Estimates for ideal, clean interfaces

F-43m BAs(110) on Fm-3m Na2Se(110) by estimated r2SCAN+rVV10 -> work of separation 0.6 J/m²
Pm-3m PrCd(110) on P21/m HfSe3(001) by estimated r2SCAN+rVV10 (remark: this method failed a lab check: work of separation) -> work of separation 2 J/m²
Mo₂GaC(0001) covered by bcc W(100) by estimated r2SCAN+rVV10 -> work of separation 5.8 J/m²
TaNi₂(112) covered by Mo₂N(101) by estimated r2SCAN+rVV10 -> work of separation 5.7 J/m²
Pm-3m LiTl(111) on P6/mmm YSi2(10-10) by estimated r2SCAN+rVV10 -> work of separation 1.2 J/m²
TaS₃(101̄) covered by NiTe₂(0001) by estimated r2SCAN+rVV10 -> work of separation 0.3 J/m²
CaMg₂Sb₂(0001) covered by Co₂MnGa(111) by estimated r2SCAN+rVV10 (remark: this method failed a lab check: work of separation) -> work of separation 2.2 J/m²
Er₂O₂Se(0001) covered by Bi(011̄5) by estimated r2SCAN+rVV10 (remark: this method failed a lab check: work of separation) -> work of separation 0.4 J/m²
WC-terminated W₂C(110)/Na(110) interface by estimated r2SCAN+rVV10 (remark: this method has passed no lab check, and failed one on pairs that react) -> work of separation 1.5 J/m²
C2/m Nb2Se(100) on Pm-3n Mo3Ge(111) by estimated r2SCAN+rVV10 -> work of separation 2.8 J/m²
tetragonal zirconia-type ZrO₂(101)/Mg(0001) interface by estimated r2SCAN+rVV10 (remark: this method failed a lab check: a work of adhesion's change between two substrates) -> work of separation 0.8 J/m²
Cmc21 BaMgF4(010) on P4/nmm LaCuOS(102) by estimated r2SCAN+rVV10 -> work of separation 0.8 J/m²
TiSi₂(001) [Cmcm] covered by Ta₃B₂(100) by estimated r2SCAN+rVV10 -> work of separation 3.7 J/m²
PaN(111) covered by Zr₂Ni(110) by estimated r2SCAN+rVV10 -> work of separation 3.3 J/m²
P63/mmc Ti(0001) on Fd-3m LiGa(111) by estimated r2SCAN+rVV10 -> work of separation 2.2 J/m²
CdTe(100) covered by NiSi(011) by estimated r2SCAN+rVV10 (remark: this method failed a lab check: work of separation) -> work of separation 0.8 J/m²